# Learned estimates of DFT results for real and hypothetical materials (not simulated directly)

ML-r²SCAN run on melt-quenched amorphous In–Zn–W–O (24.2 at.% In, 12.5 at.% Zn, 3.6 at.% W and 59.7 at.% O) (remark: a learned potential made the glass) finished: zero-frequency dielectric constant = 16.7
ML-r²SCAN run on melt-quenched amorphous Al–W–O (23.3 at.% Al, 10.5 at.% W and 66.3 at.% O) (remark: a learned potential made the glass) finished: zero-frequency dielectric constant = 8.7
ML-r²SCAN run on melt-quenched amorphous Ti–Si–O (21 at.% Ti, 12.3 at.% Si and 66.7 at.% O) (remark: a learned potential made the glass) finished: zero-frequency dielectric constant = 13.0
ML-r²SCAN run on amorphous Al54Zn42Si4 oxide (remark: a learned potential made the glass) finished: zero-frequency dielectric constant = 9.6
ML-r²SCAN run on melt-quenched amorphous PCNH (atomic ratio P:C:N:H = 32:28:9:31, 1.783 g/cm3) (remark: a learned potential made the glass) finished: zero-frequency dielectric constant = 6.20
ML-r²SCAN run on melt-quenched amorphous Lu–P–O (29.2 at.% Lu, 7.7 at.% P and 63.1 at.% O) (remark: a learned potential made the glass) finished: zero-frequency dielectric constant = 12.5
ML-r²SCAN run on amorphous Ge53Mg47 oxide (remark: a learned potential made the glass) finished: zero-frequency dielectric constant = 9.2
ML-r²SCAN run on amorphous La43B33Ta24 oxide (remark: a learned potential made the glass) finished: zero-frequency dielectric constant = 16.7
ML-r²SCAN run on amorphous Hf71Al22P7 oxide (remark: a learned potential made the glass) finished: zero-frequency dielectric constant = 15.3
ML-r²SCAN run on amorphous Hf41Zr33Al26 oxide (remark: a learned potential made the glass) finished: zero-frequency dielectric constant = 18.2
ML-r²SCAN run on melt-quenched amorphous Zr–Hf–Ta–O (27 at.% Zr, 3.3 at.% Hf, 2.6 at.% Ta and 67.1 at.% O) (remark: a learned potential made the glass) finished: zero-frequency dielectric constant = 23.5
ML-r²SCAN run on amorphous Zr61La39 oxide (remark: a learned potential made the glass) finished: zero-frequency dielectric constant = 24.6
ML-r²SCAN run on amorphous Co58Ti23Mg14Si5 oxide (remark: a learned potential made the glass) finished: zero-frequency dielectric constant = 15.4
ML-r²SCAN run on amorphous Si75Mg25 oxynitride with 26% N (remark: a learned potential made the glass) finished: zero-frequency dielectric constant = 6.71
ML-r²SCAN run on amorphous Si47In28Al19Co6 oxide (remark: a learned potential made the glass) finished: zero-frequency dielectric constant = 7.9
ML-r²SCAN run on melt-quenched amorphous GeAsSbS (atomic ratio Ge:As:Sb:S = 24:19:24:33) (remark: a learned potential made the glass) finished: zero-frequency dielectric constant = 19.8
ML-r²SCAN run on melt-quenched amorphous Ta–W–O (22.2 at.% Ta, 5.6 at.% W and 72.2 at.% O) (remark: a learned potential made the glass) finished: zero-frequency dielectric constant = 17.8
ML-r²SCAN run on melt-quenched amorphous Al–La–Ta–O (21.2 at.% Al, 8.9 at.% La, 7.1 at.% Ta and 62.8 at.% O) (remark: a learned potential made the glass) finished: zero-frequency dielectric constant = 14.6
ML-r²SCAN run on melt-quenched amorphous La–Al–Ti–O (29.7 at.% La, 7.9 at.% Al, 2 at.% Ti and 60.4 at.% O) (remark: a learned potential made the glass) finished: zero-frequency dielectric constant = 23.0
ML-r²SCAN run on amorphous Y58Cr32Ti10 oxide (remark: a learned potential made the glass) finished: zero-frequency dielectric constant = 18.2
ML-r²SCAN run on melt-quenched amorphous Si–Ca–Zr–O (27.6 at.% Si, 4.9 at.% Ca, 2.4 at.% Zr and 65 at.% O) (remark: a learned potential made the glass) finished: zero-frequency dielectric constant = 5.69
ML-r²SCAN run on melt-quenched amorphous Si–Hf–O (16.7 at.% Si, 16.7 at.% Hf and 66.7 at.% O) (remark: a learned potential made the glass) finished: zero-frequency dielectric constant = 9.1
ML-r²SCAN run on amorphous Ga41In37Sn22 oxide (remark: a learned potential made the glass) finished: zero-frequency dielectric constant = 14.2
ML-r²SCAN run on melt-quenched amorphous In–Ga–Zn–O (18.5 at.% In, 13.4 at.% Ga, 10.1 at.% Zn and 58 at.% O) (remark: a learned potential made the glass) finished: zero-frequency dielectric constant = 14.1